amorphous W48Pt23Rh29 by ML-DFT (r2SCAN) (remark: a learned potential made the glass) → density 16.01 g/cm³
amorphous 76.6SiO2-19.8Al2O3-3.6TiO2 (mol%) by ML-r2SCAN+rVV10 (remark: a learned potential made the glass) → density 2.45 g/cm³
amorphous Si0.85B0.15O1.172N0.502 by ML-r2SCAN+rVV10 (remark: a learned potential made the glass) → density 2.40 g/cm³
amorphous 28.7Nb2O5-28.7Al2O3-16.5La2O3-26.1ZrO2 (mol%) by ML-r2SCAN+rVV10 (remark: a learned potential made the glass) → density 4.82 g/cm³
amorphous Si37La26Fe19Sr18 oxide by ML-r2SCAN+rVV10 (remark: a learned potential made the glass) → density 4.46 g/cm³
amorphous As37Te46Ge17 by ML-r2SCAN+rVV10 (remark: a learned potential made the glass) → density 5.22 g/cm³
amorphous Bi0.76Mg0.18Zr0.06O0.994N0.297 by ML-r2SCAN+rVV10 (remark: a learned potential made the glass) → density 7.44 g/cm³
amorphous 43HfO2-40.9ZrO2-7.5P2O5-8.6GeO2 (mol%) by ML-r2SCAN+rVV10 (remark: a learned potential made the glass) → density 6.39 g/cm³
amorphous P10Te45Se45 by ML-r2SCAN+rVV10 (remark: a learned potential made the glass) → density 4.88 g/cm³
amorphous Te77Ba16Ti7 oxide by ML-r2SCAN+rVV10 (remark: a learned potential made the glass) → density 5.39 g/cm³
Si13Ga20As16Zr51 glass by ML-r2SCAN+rVV10 (remark: a learned potential made the glass) → density 6.20 g/cm³
amorphous Mg80Sr20 by ML-DFT (r2SCAN) (remark: a learned potential made the glass) → density 2.47 g/cm³